Surrogate-model predictions

crystal; case; functional; remark; (5+/4+) level's depth below the conduction band minimum [eV]
monoclinic hafnia; complex formed by copper in an interstitial position and nickel in an interstitial position; ML-estimated HSE06; shallow levels aren't counted; 5.05